formula & symmetry & theory & abs. cross section per particle volume (small sphere in water, 700–1350 nm) [μm²/μm³] \\
\hline
Mg2MoBi3 & P4/mmm & ML-r2SCAN & 4.20 \\
hexagonal Ta$_3$LiN$_2$ & P6$_3$/mmc, no. 194 & ML-r2SCAN & 3.86 \\
LaYAuMg & P4mm & ML-r2SCAN & 5.65 \\
tetragonal Sr$_7$Al$_{10}$Cu$_7$SiGe$_{14}$ & P$\bar{4}$2m, no. 111 & ML-r2SCAN & 5.94 \\
orthorhombic ordered Sr$_{0.5}$Ca$_{0.5}$RhIn$_2$ & Amm2, no. 38 & ML-r2SCAN & 6.16 \\
orthorhombic Y$_9$Mg$_{12}$Cu$_2$Pd$_2$Pt$_{14}$ & Immm, no. 71 & ML-r2SCAN & 4.52 \\
PdAgAuSn2 & P4/nmm & ML-r2SCAN & 2.89 \\
tetragonal La$_6$YMg$_8$In & P4/mmm, no. 123 & ML-r2SCAN & 4.85 \\
Mg2NiAg & Im-3m & ML-r2SCAN & 5.10 \\
hexagonal Zr$_5$Bi$_2$AsPd$_2$ & P6$_3$/mcm, no. 193 & ML-r2SCAN & 5.32 \\
Ca2Ni3GaAs4 & P-4m2 & ML-r2SCAN & 8.7 \\
tetragonal BaTa$_9$Ag$_2$ & I4$_1$/amd, no. 141 & ML-r2SCAN & 4.36 \\